Values estimated by a neural network for real and hypothetical materials.

Calculations on Fm$\bar{3}$m hafnium oxide (111)/P6$_3$/mmc potassium antimonide (0001) with ML-r2SCAN+rVV10 with HSE06 band edges yield a valence offset (film less substrate) of -4.86 eV. Calculations on P2$_1$/m hexaindium heptasulfide (101)/P2$_1$/c Ag$_2$SiS$_3$(001) with ML-r2SCAN+rVV10 with HSE06 band edges yield a valence offset (film less substrate) of 0.91 eV. Calculations on Fm$\bar{3}$m potassium hydride (100)/P6$_3$mc gallium nitride (11$\bar{2}$0) with ML-r2SCAN+rVV10 with HSE06 band edges yield a valence offset (film less substrate) of -1.80 eV. Calculations on Fd$\bar{3}$m zinc gallate (100)/P6$_3$/mmc CaIn$_2$P$_2$(10$\bar{1}$0) with ML-r2SCAN+rVV10 with HSE06 band edges yield a valence offset (film less substrate) of -4.36 eV. With ML-r2SCAN+rVV10 with HSE06 band edges, we obtain for P2$_1$2$_1$2$_1$ silver metagermanate (001)/P$\bar{4}$m2 Ga$_2$AsP(100) [zincblende (110)] a valence offset (film less substrate) of -0.88 eV. Calculations on F-43m InSb(100) on R-3m RbHoSe2(11-20) with ML-r2SCAN+rVV10 with HSE06 band edges (remark: 4f levels left out) yield a valence offset (film less substrate) of 1.59 eV. With ML-r2SCAN+rVV10 with HSE06 band edges, we obtain for Fddd scandium(III) sulfide (001)/Pca2$_1$ hafnium oxide (100) a valence offset (film less substrate) of 2.56 eV. Calculations on Fm$\bar{3}$m barium selenide (100)/Pnma strontium hafnate (101), coincidence cell 2 with ML-r2SCAN+rVV10 with HSE06 band edges yield a valence offset (film less substrate) of 2.23 eV.